Learned estimates of DFT results for possibly hypothetical materials.

[ML-HSE] MgAl2C2 [P-3m1], Mn on Al's site (remark: further charges may be stable): (0/-) thermodynamic transition level above the valence band edge = 0.97 eV
[ML-HSE] In3AsSe6 [P-1], Ca on In's site (remark: further charges may be stable): (0/-) thermodynamic transition level above the valence band edge = 0.16 eV
[ML-DD-RSH-CAM] ordered BeTe0.5S0.5 [I-42d, No. 122], lithium dopant on a beryllium site (remark: further charges may be stable): (0/-) thermodynamic transition level above the valence band edge = 0.63 eV
[ML-DD-RSH-CAM] B2BiFO4 [P3_2, No. 145], germanium dopant on a boron site (remark: further charges may be stable): (0/-) thermodynamic transition level above the valence band edge = 4.93 eV
[ML-r2SCAN+rVV10 with HSE06 band edges] Cu3Ga3Se2Te4 [C2, No. 5], carbon dopant on a selenium site (remark: further charges may be stable): (0/-) thermodynamic transition level above the valence band edge = 0.10 eV
[ML-r2SCAN with HSE06 band edges] gittinsite (CaO7Si2Zr), zinc dopant on a calcium site (remark: further charges may be stable): (0/-) thermodynamic transition level above the valence band edge = 5.71 eV
[ML-r2SCAN with HSE06 band edges] 3C-aluminum nitride, nitrogen self-interstitial (remark: further charges may be stable): (0/-) thermodynamic transition level above the valence band edge = 3.13 eV
[ML-HSE] CuHgSeBr [Pmma], O on Br's site (remark: further charges may be stable): (0/-) thermodynamic transition level above the valence band edge = 0.52 eV
[ML-r2SCAN with HSE06 band edges] Ca3PN [Pnma], Be on P's site (remark: further charges may be stable): (0/-) thermodynamic transition level above the valence band edge = 1.02 eV
[ML-DD-RSH-CAM] Zn3O(SO4)2 (zinc oxysulfate) [P2_1/m, No. 11], carbon dopant on an oxygen site (remark: further charges may be stable): (0/-) thermodynamic transition level above the valence band edge = 5.68 eV
[ML-HSE] F12Sb2Sr [P-1, No. 2], silicon dopant on an antimony site (remark: further charges may be stable): (0/-) thermodynamic transition level above the valence band edge = 2.70 eV
[ML-DD-RSH-CAM] ordered GaAs0.75P0.25 [P-43m, No. 215], magnesium dopant on a gallium site (remark: further charges may be stable): (0/-) thermodynamic transition level above the valence band edge = 0.02 eV
[ML-r2SCAN with HSE06 band edges] CuAlCl4 (cuprous aluminum tetrachloride) [P-42c, No. 112], nickel dopant on an aluminum site (remark: further charges may be stable): (0/-) thermodynamic transition level above the valence band edge = 1.64 eV
[ML-r2SCAN with HSE06 band edges] N3NbSr2 [C2/c, No. 15], oxygen dopant on a nitrogen site (remark: further charges may be stable): (0/-) thermodynamic transition level above the valence band edge = 2.99 eV
[ML-r2SCAN with HSE06 band edges] alpha-hafnium tungstate, hydrogen in an interstitial position (remark: further charges may be stable): (0/-) thermodynamic transition level above the valence band edge = 4.62 eV
[ML-HSE] AgAlSSe [I2_12_12_1, No. 24], missing sulfur atom (remark: further charges may be stable): (0/-) thermodynamic transition level above the valence band edge = 2.38 eV
[ML-HSE] K4MgP14 [C2/c, No. 15], missing phosphorus atom (remark: further charges may be stable): (0/-) thermodynamic transition level above the valence band edge = 1.66 eV
[ML-HSE] ordered SnSe0.75S1.25 [R3m, No. 160], antisite tin on the sulfur sublattice (remark: further charges may be stable): (0/-) thermodynamic transition level above the valence band edge = 1.52 eV
[ML-r2SCAN with HSE06 band edges] Be2Ge2N3P [C2, No. 5], aluminum dopant on a germanium site (remark: further charges may be stable): (0/-) thermodynamic transition level above the valence band edge = 0.28 eV
[ML-HSE] BaCuScS3 [Cmcm], Cr on Sc's site (remark: further charges may be stable): (0/-) thermodynamic transition level above the valence band edge = 0.93 eV
[ML-r2SCAN+rVV10 with HSE06 band edges] BaMg2P2 [P-3m1], O on P's site (remark: further charges may be stable): (0/-) thermodynamic transition level above the valence band edge = 1.93 eV
[ML-r2SCAN with HSE06 band edges] Ba4Ga5AlO12Te [I-4], N on O's site (remark: further charges may be stable): (0/-) thermodynamic transition level above the valence band edge = 1.19 eV
[ML-HSE] As2CaNa2Zn [Pmc2_1, No. 26], missing arsenic atom (remark: further charges may be stable): (0/-) thermodynamic transition level above the valence band edge = 1.07 eV
[ML-HSE] RaLa2MnS5 [I4/mcm], Ra vacancy (remark: further charges may be stable): (0/-) thermodynamic transition level above the valence band edge = 0.38 eV